- Y2Pt3Si (P21/c): ML-DFT-r2SCAN volume 18.9 Å³ per atom
- orthorhombic Lu3GeSi4 (#74): ML-DFT-r2SCAN volume 19.0 Å³ per atom